Estimated by a model fitted to DFT

formula	space group	case	method	result
indium gallium zinc oxide InGaZnO4	P2/m	Nb replacing Ga adjacent to P replacing O, ordered alloy	ML-predicted HSE06	association energy (isolated defects minus complex) for (Nb_Ga–P_O)⁵⁺ from Nb_Ga²⁺ + P_O³⁺ -1.39 eV
2H-MoS2	-	La replacing Mo adjacent to the Be interstitial	ML-predicted HSE06	association energy (isolated defects minus complex) for (La_Mo–Be_i)⁰ from La_Mo¹⁻ + Be_i¹⁺ 0.58 eV
rutile SnO2	-	La replacing Sn adjacent to Mo replacing Sn	ML-predicted HSE06	association energy (isolated defects minus complex) for (La_Sn–Mo_Sn)²⁺ from La_Sn⁰ + Mo_Sn²⁺ 0.6 eV
gallium nitride GaN	-	I replacing N adjacent to Sn replacing Ga	surrogate HSE06	association energy (isolated defects minus complex) for neutral defects 0.06 eV
4H-SiC	P6_3mc	In replacing C adjacent to Mg replacing C	ML-HSE06	association energy (isolated defects minus complex) for (In_C–Mg_C)²⁻ from In_C¹⁻ + Mg_C¹⁻ 0.55 eV
ordered Hf0.5Zr0.5O2	Pc	Cr interstitial adjacent to the N interstitial, ordered alloy	ML-HSE06	association energy (isolated defects minus complex) for (Cr_i–N_i)²⁻ from Cr_i¹⁻ + N_i¹⁻ 0.38 eV
magnesium oxide MgO	-	P replacing Mg adjacent to Sc replacing Mg	surrogate HSE06	association energy (isolated defects minus complex) for (P_Mg–Sc_Mg)⁴⁺ from P_Mg³⁺ + Sc_Mg¹⁺ -0.93 eV
β-Si3N4	-	Ag replacing Si adjacent to the O interstitial	surrogate HSE06	association energy (isolated defects minus complex) for (Ag_Si–O_i)⁴⁻ from Ag_Si²⁻ + O_i²⁻ -0.85 eV